These calculated values have been blurred a little, so none is exact

Calculations on vacancy-assisted diffusion of substitutional O on Ge sites in diamond-cubic Ge (space group Fd-3m) (q = 0) with approximate r²SCAN (remark: At the lowest form or the saddle a carrier is only weakly bound, and spreads over much of the supercell) yield a migration barrier in all three dimensions of 0.64 eV.
With approximate r²SCAN, we obtain for diffusion of interstitial B in zinc blende GaP (space group F-43m) (q = +1) a migration barrier in all three dimensions of 1.06 eV.
Calculations on diffusion of interstitial As in rhombohedral LiTaO3 (space group R3c) (q = +3) with approximate r²SCAN yield a migration barrier in all three dimensions of 3.09 eV.
Calculations on vacancy-assisted diffusion of substitutional As on Si sites in 3C-SiC (space group F-43m) (q = +1) with approximate HSE (remark: In r2SCAN the search met a form with two or more host atoms on other elements' sites, 2.7 eV under the path's top; The program warned of excitonic_instability at the lowest form or on the highest hop, so an electronic state may not be the lowest; At the highest saddle the closed shell isn't the lowest electronic state; If the spin changes on the way, to 2 unpaired electrons, the barrier in r2SCAN could be as low as 5.59 eV; If the spin changes on the way, to 2 unpaired electrons, the barrier in HSE06 could be as low as 6.25 eV) yield a migration barrier in all three dimensions of 6.79 eV.